| Crystal | Symmetry | Functional | Work function [eV] |
|---|---|---|---|
| tetragonal Zn₄Sc₃Y(101) slab | P4/mmm, no. 123 | ML-r2SCAN | 3.4 |